These calculated values have been blurred a little, so none is exact

approximate HSE06 predicts that La on Hf's site next to interstitial Cu in monoclinic HfO2 in P21/c has a binding energy of the complex for La_Hf′ + Cu_i• -> (La_Hf–Cu_i)× (energy released on pairing) of 0.5 eV.